Estimates, from a fitted model

# ML-estimated total thermal conductivity [W/(cm K)]; ML-estimated bulk modulus [gigapascals]
Ag$_{2}$BeGeTe$_{4}$, 0.011 43.5
SiTe$_{3}$Ti, 0.015 34.5
MnTm$_{0.001}$Mo$_{0.999}$O$_{4}$, 0.023 85
AsBaCdCl (P4/nmm, No. 129), 0.014 39.2
AsKS$_{2}$, 0.015 15.2
RbSc5S8, 0.026 61
Bi$_{4}$Co$_{3}$La$_{3}$, 0.014 71
PtS$_{6}$Ta$_{2}$, 0.15 54
Zr0.6Ti0.4CoSb, 0.12 132
Hf$_{2}$N$_{2}$O, 0.10 213
Al$_{2}$Cl$_{3}$, 0.019 12.5
Fe$_{2}$S$_{3}$, 0.051 62
Al$_{13}$La, 0.44 77
Ni$_{0.4}$Ca$_{0.6}$O, 0.043 122
As$_{2}$Cl$_{4}$CsGa, 0.0065 11.7
Zn0.92Mg0.08O, 0.15 138